Properties predicted by machine learning for known or invented materials (not first-principles results):

[ML-RPBE] MnPtMg2(001) (No. 59): adsorption energy of O by RPBE = -1.10 eV
[an ML model of the study of adsorption in HSE06+D4 (starting from r²SCAN+rVV10's structures)] LiAu3Ti2O6 (C2/m), (201) surface: adsorption energy of S by HSE06+D4 = 0.36 eV
[ML-DFT (r2SCAN)] Nb8BGe7As8 (Pmm2), (001) surface: adsorption energy of H by r2SCAN = -0.16 eV
[ML-DFT (r2SCAN)] YPdPt6Al4(001) (No. 119): adsorption energy of H by r2SCAN = -0.52 eV
[ML-RPBE] Ti2WAu(001) (No. 123): adsorption energy of O by RPBE = -2.48 eV
[ML-DFT (r2SCAN)] As2ZrIr5B2 (P4/mbm), (110) surface: adsorption energy of S by r2SCAN = -1.46 eV
[ML-RPBE] Sr2Rh12As7(10-10) (No. 174): adsorption energy of CO by RPBE = -1.93 eV
[an ML model of the study of adsorption in HSE06 (starting from r²SCAN's structures)] Ca3Rh2Cd3 (P-62m), (10-10) surface: adsorption energy of CO by HSE06 = -1.60 eV
[ML-RPBE] ZrCr4V4(110) (No. 87): adsorption energy of CO by RPBE = -2.34 eV
[ML-DFT (r2SCAN)] Cs2PbTe3O12(0001) (No. 166): adsorption energy of N by r2SCAN = 1.98 eV
[an ML model of the study of adsorption in HSE06 (starting from r²SCAN's structures)] Sr2BeMg3P4(02-21) (No. 164): adsorption energy of CO by HSE06 = -0.47 eV
[ML-RPBE] Mo2Ni2In (P42/mnm), (100) surface: adsorption energy of CH3 by RPBE = 0.41 eV